These calculated values have been blurred a little, so none is exact.

Q: What is the approximate r²SCAN energy of vacancy formation for Al migration by the vacancy mechanism in Cu (Fm-3m, fcc, on Cu's site, paired with a vacancy of Cu)? A: about 1.05 eV.
Result for vacancy-mediated silicon diffusion on the platinum sublattice in fcc platinum (remark: The final single points moved r2SCAN's barrier by -0.10 eV, so it depends on the k-points, or on which electronic state a run finds), approximate r²SCAN level, energy of vacancy formation: about 0.62 eV.
When vacancy-mediated palladium diffusion on the nickel sublattice in fcc nickel is treated with approximate r²SCAN, the energy of vacancy formation is about 1.76 eV.
Approximate r²SCAN energy of vacancy formation for vacancy-mediated molybdenum diffusion on the copper sublattice in fcc copper: about 1.3 eV.
Evaluating the energy of vacancy formation for vacancy-mediated germanium diffusion on the copper sublattice in fcc copper with approximate r²SCAN gives about 0.6 eV.
With the approximate r²SCAN functional, the energy of vacancy formation for vacancy-mediated silver diffusion on the iridium sublattice in fcc iridium works out to about 1.66 eV.
Estimated energy of vacancy formation for vacancy-mediated tungsten diffusion on the gold sublattice in fcc gold (approximate r²SCAN): about 0.93 eV.
Going by approximate r²SCAN, the energy of vacancy formation for vacancy-mediated titanium diffusion on the copper sublattice in fcc copper should be 1.07 eV.
In approximate r²SCAN, the energy of vacancy formation associated with vacancy-mediated tin diffusion on the nickel sublattice in fcc nickel is 1.39 eV.
The approximate r²SCAN functional places the energy of vacancy formation for vacancy-mediated germanium diffusion on the niobium sublattice in bcc columbium at about 3.08 eV.
In the case of vacancy-mediated cobalt diffusion on the platinum sublattice in fcc platinum (remark: In r2SCAN the guest polarises the host, so that the supercell has 24 Bohr magnetons at the lowest form, and 20 at the saddle; The program warned of saddle_point at the lowest form or on the highest hop, so an electronic state may not be the lowest), the energy of vacancy formation from approximate r²SCAN is about 0.98 eV.
For vacancy-mediated gallium diffusion on the rhodium sublattice in fcc elemental rhodium, the energy of vacancy formation at the approximate r²SCAN level of theory is 1.5 eV.
Modelling vacancy-mediated zirconium diffusion on the silver sublattice in fcc metallic silver with approximate r²SCAN, one finds that the energy of vacancy formation is about 0.67 eV.
Approximate r²SCAN energy of vacancy formation for vacancy-mediated copper diffusion on the aluminum sublattice in fcc aluminium: 0.42 eV.
The energy of vacancy formation that approximate r²SCAN assigns to vacancy-mediated germanium diffusion on the copper sublattice in fcc copper is 1.1 eV.
